Y7InCo40Cu8 (P21)
functional: ML-r2SCAN
plasma frequency: 2.78 eV

GaMo3S6 (Imm2)
functional: ML-r2SCAN
remark: without LO-TO splitting
highest zone-center phonon: 451 cm-1

RhTaS4 (Pm), (010)-oriented surface, from the bulk band edges
functional: ML-HSE06
ionization potential: 6.29 eV

BiZnF6 (R-3)
functional: ML-r2SCAN
plasma frequency: 1.99 eV